Neural-network predictions for materials that may not exist.

Crystal	Method	Remark	Unrelaxed work of separation [J m-2]
amorphous HfO2 with a crystalline WAlC2 overlayer	ML-r²SCAN	a learned potential made the glass	2.03
amorphous ZrO2 with a LaSr overlayer	ML-r²SCAN	a learned potential made the glass	3.36
amorphous HfO2 with a crystalline RuOs overlayer	ML-r²SCAN	a learned potential made the glass	1.61
Ti3V on amorphous ZrO2	ML-r²SCAN	a learned potential made the glass	4.65
amorphous Al2O3 with a Ta3La overlayer	ML-r²SCAN	a learned potential made the glass	2.34
Sb3Pd on amorphous Al2O3 with 7 O/nm² between them	ML-r²SCAN	a learned potential made the glass	2.01
amorphous Al2O3 with a crystalline Zr3AlN4 overlayer	ML-r²SCAN	a learned potential made the glass	1.90
crystalline MoTaN2 on amorphous ZrO2 with 7 O/nm² between them	ML-r²SCAN	a learned potential made the glass	4.22
Co3Ir on amorphous HfO2	ML-r²SCAN	a learned potential made the glass	2.16
amorphous Al2O3 with a Hf3Sc overlayer	ML-r²SCAN	a learned potential made the glass	4.06
amorphous ZrO2 with a Ni3La overlayer, with 7 interfacial O atoms per nm²	ML-r²SCAN	a learned potential made the glass	3.18
amorphous HfO2 with a largely disordered RuCa overlayer, with 7 interfacial O atoms per nm²	ML-r²SCAN	a learned potential made the glass	3.36
amorphous HfO2 with a crystalline Ir3Tc overlayer	ML-r²SCAN	a learned potential made the glass	1.74
amorphous HfO2 with a crystalline TaRhC2 overlayer, with 7 interfacial O atoms per nm²	ML-r²SCAN	a learned potential made the glass	2.63
amorphous HfSiO4 with a Zn3Sn overlayer	ML-r²SCAN	a learned potential made the glass	0.34
amorphous Al2O3 with a crystalline Zr3Ni overlayer	ML-r²SCAN	a learned potential made the glass	3.82
amorphous HfSiO4 with a CuOs overlayer	ML-r²SCAN	a learned potential made the glass	0.85
amorphous HfO2 with an Al3Ta overlayer, with 4.5 interfacial O atoms per nm²	ML-r²SCAN	a learned potential made the glass	2.82
amorphous HfSiO4 with a crystalline CrWN2 overlayer, with 7 interfacial O atoms per nm²	ML-r²SCAN	a learned potential made the glass	2.10
amorphous ZrO2 with a crystalline Hf3W overlayer	ML-r²SCAN	a learned potential made the glass	4.47
amorphous ZrO2 with an IrTc overlayer	ML-r²SCAN	a learned potential made the glass	2.54
ScTa on amorphous Al2O3	ML-r²SCAN	a learned potential made the glass	3.99
amorphous ZrO2 with a Zr3Mn overlayer	ML-r²SCAN	a learned potential made the glass	4.00
amorphous ZrO2 with a TiMn3 overlayer	ML-r²SCAN	a learned potential made the glass	3.70